These calculated values have been blurred a little, so none is exact

Crystal & System & Method & Defect-pair binding energy for Cl_O(+1) + Mg_Al(-1) → Cl_O–Mg_Al(0) [eV] \\
\hline
α-Al2O3 & Cl replacing an O atom next to a Mg atom occupying an Al site & approximate HSE06 & 0.59 \\